an ML model of a learned potential predicts that amorphous Si53Y25Ti14La8 oxide has a density of 3.6 g/cm³. ML-r²SCAN gives CaNd2Ga2O7 [Cmc21] (remark: 4f levels left out) a predicted band gap of 4.3 eV. ML-r²SCAN gives Cs4Zn4As8OsRu3 [#119] a formation energy of -0.4 eV/atom. ML-r2SCAN+rVV10 predicts that HgBa2Te3 [#62] has an electron effective mass of 0.3 m_e.